Surrogate-model predictions

Task: estimate the surrogate r2SCAN result for diffusion of interstitial Co in yttrium(III) oxide in Ia-3 (bixbyite, 2+ charge state).
Answer: migration barrier 1.07 eV

Task: estimate the ML-predicted r2SCAN result for diffusion of interstitial S in zirconium orthosilicate in I41/amd (zircon-type, 2+ charge state).
Answer: migration barrier 1.32 eV

Task: estimate the ML-estimated HSE06 result for Ni migration by the interstitial mechanism in GaP in F-43m (zinc-blende, charge +1).
Answer: migration barrier 0.43 eV

Q: What does ML-predicted r2SCAN give for migration of the S(O)–Vac(O) pair in scandium(III) oxide in Ia-3 (bixbyite, neutral charge state)?
A: The migration barrier is 3.07 eV.